formula & symmetry & case & method & remark & result \\
\hline
Na4Bi2O5(10-1) & P-1 & from the bulk band edges & ML-HSE06 & - & electron affinity 1.3 eV \\
Tm2IrB6 & Pbam & - & ML-r2SCAN & - & colour CIELAB (L*) 70 \\
SrV2O6 (strontium metavanadate) & C2/c & Sr self-interstitial, in the growth regime where the defect forms most readily & ML-r²SCAN with HSE06 band edges & further charges may be stable & formation energy with Fermi level at valence band top (charge 0) 3.0 eV \\
C4H12AuN & P4/nmm & - & ML-r²SCAN+rVV10 & - & electron density of states mass 2.3 m_e \\